# Estimates from a network trained on simulations (not calculations)

[ML-r2SCAN+rVV10] cubic PbTiO₃(100)/Sc₂Si₂O₇(010) interface (remark: this method failed a lab check): work of separation W_sep = 1.96 J m-2
[ML-r²SCAN] ZrCu₅/GaAs(001) interface: interface energy = 0.50 J m-2
[ML-r2SCAN+rVV10 with HSE06 band edges] Sc₄C₃(100) on a Si(100) substrate, fit 4: valence-band edge of Sc₄C₃ above that of Si = 0.67 eV
[ML-r²SCAN] Si₀.₅₉Ta₀.₄₁O₁.₇₇₂N₀.₂₈₉ glass (remark: a learned potential made the glass): estimated band gap (tail states included) = 2.88 eV